{"compound": "monolayer SnSe/Pd(111)", "method": "ML-r2SCAN+rVV10 with HSE06 band edges", "remark": "this method failed a lab check", "n-type barrier height [eV]": 0.71}
{"compound": "monolayer ZrNCl/Ir(110)", "method": "ML-r2SCAN+rVV10 with HSE06 band edges", "remark": "this method failed a lab check", "n-type barrier height [eV]": 0.12}
{"compound": "monolayer SnSe on Rh(111)", "method": "ML-r2SCAN+rVV10 with HSE06 band edges", "remark": "this method failed a lab check", "n-type barrier height [eV]": 0.58}
{"compound": "monolayer SnS₂/Au(111)", "method": "ML-r2SCAN+rVV10 with HSE06 band edges", "remark": "this method failed a lab check", "n-type barrier height [eV]": 0.17}
{"compound": "monolayer Sb₂Te₃/NbC(100)", "method": "ML-r2SCAN+rVV10 with HSE06 band edges", "remark": "this method failed a lab check", "n-type barrier height [eV]": -0.37}
{"compound": "monolayer BiOI/Ir(111)", "method": "ML-r2SCAN+rVV10 with HSE06 band edges", "remark": "this method failed a lab check", "n-type barrier height [eV]": -0.29}
{"compound": "monolayer ZrNCl/Nb₂CS₂", "method": "ML-r2SCAN+rVV10 with HSE06 band edges", "remark": "this method failed a lab check", "n-type barrier height [eV]": 1.11}
{"compound": "monolayer SnS₂/Sb(01-12)", "method": "ML-r2SCAN+rVV10 with HSE06 band edges", "remark": "this method failed a lab check", "n-type barrier height [eV]": 0.23}
{"compound": "monolayer PtS₂/1T-TaS₂", "method": "ML-r2SCAN+rVV10 with HSE06 band edges", "remark": "this method failed a lab check", "n-type barrier height [eV]": 0.96}
{"compound": "monolayer GaS/CuZn(110)", "method": "ML-r2SCAN+rVV10 with HSE06 band edges", "remark": "this method failed a lab check", "n-type barrier height [eV]": 0.87}
{"compound": "monolayer α-In2Se3 (octahedral In down) on Ni(110)", "method": "ML-r2SCAN+rVV10 with HSE06 band edges", "remark": "this method failed a lab check", "n-type barrier height [eV]": -0.21}
{"compound": "monolayer HfSe₂/RuO₂(110)", "method": "ML-r2SCAN+rVV10 with HSE06 band edges", "remark": "this method failed a lab check", "n-type barrier height [eV]": 0.70}
{"compound": "monolayer ZrS2 on Rh(111)", "method": "ML-r2SCAN+rVV10 with HSE06 band edges", "remark": "this method failed a lab check", "n-type barrier height [eV]": 0.64}
{"compound": "monolayer MoSe2 on Bi(01-12)", "method": "ML-r2SCAN+rVV10 with HSE06 band edges", "remark": "this method failed a lab check", "n-type barrier height [eV]": 0.55}
{"compound": "monolayer h-BN/HfTe₂", "method": "ML-r2SCAN+rVV10 with HSE06 band edges", "remark": "this method failed a lab check", "n-type barrier height [eV]": 3.75}
{"compound": "monolayer PtSe2 on Co(0001)", "method": "ML-r2SCAN+rVV10 with HSE06 band edges", "remark": "this method failed a lab check", "n-type barrier height [eV]": 1.05}
{"compound": "monolayer Bi2Te3 on RhTe2", "method": "ML-r2SCAN+rVV10 with HSE06 band edges", "remark": "this method failed a lab check", "n-type barrier height [eV]": -0.23}
{"compound": "monolayer arsenene/TaSe₂", "method": "ML-r2SCAN+rVV10 with HSE06 band edges", "remark": "this method failed a lab check", "n-type barrier height [eV]": 1.68}
{"compound": "monolayer arsenene/Bi(01-12)", "method": "ML-r2SCAN+rVV10 with HSE06 band edges", "remark": "this method failed a lab check", "n-type barrier height [eV]": 0.70}
{"compound": "monolayer BiOCl on W(110)", "method": "ML-r2SCAN+rVV10 with HSE06 band edges", "remark": "this method failed a lab check", "n-type barrier height [eV]": -0.41}
{"compound": "monolayer antimonene/Ca₂N", "method": "ML-r2SCAN+rVV10 with HSE06 band edges", "remark": "this method failed a lab check", "n-type barrier height [eV]": 0.63}
{"compound": "monolayer ZrS₃/TiS₂", "method": "ML-r2SCAN+rVV10 with HSE06 band edges", "remark": "this method failed a lab check", "n-type barrier height [eV]": 1.20}
{"compound": "monolayer ZrS₃/ZrSiTe", "method": "ML-r2SCAN+rVV10 with HSE06 band edges", "remark": "this method failed a lab check", "n-type barrier height [eV]": 0.29}
{"compound": "monolayer GeS/ZrSiSe", "method": "ML-r2SCAN+rVV10 with HSE06 band edges", "remark": "this method failed a lab check", "n-type barrier height [eV]": 1.69}
{"compound": "monolayer InSe on Cr(110)", "method": "ML-r2SCAN+rVV10 with HSE06 band edges", "remark": "this method failed a lab check", "n-type barrier height [eV]": 0.93}
{"compound": "monolayer GaTe/CoSi₂(110)", "method": "ML-r2SCAN+rVV10 with HSE06 band edges", "remark": "this method failed a lab check", "n-type barrier height [eV]": 0.64}
{"compound": "monolayer BiOCl/Sb(0001)", "method": "ML-r2SCAN+rVV10 with HSE06 band edges", "remark": "this method failed a lab check", "n-type barrier height [eV]": -0.04}
{"compound": "monolayer GaS/Co(0001)", "method": "ML-r2SCAN+rVV10 with HSE06 band edges", "remark": "this method failed a lab check", "n-type barrier height [eV]": 0.64}
{"compound": "monolayer PtSe2 on NbC(100)", "method": "ML-r2SCAN+rVV10 with HSE06 band edges", "remark": "this method failed a lab check", "n-type barrier height [eV]": 0.55}
{"compound": "monolayer WSSe (S side down) on TiN(110)", "method": "ML-r2SCAN+rVV10 with HSE06 band edges", "remark": "this method failed a lab check", "n-type barrier height [eV]": 0.30}
{"compound": "monolayer MoTe2 on Pb(111)", "method": "ML-r2SCAN+rVV10 with HSE06 band edges", "remark": "this method failed a lab check", "n-type barrier height [eV]": 0.44}
{"compound": "monolayer PtS₂/TiC(100)", "method": "ML-r2SCAN+rVV10 with HSE06 band edges", "remark": "this method failed a lab check", "n-type barrier height [eV]": 0.72}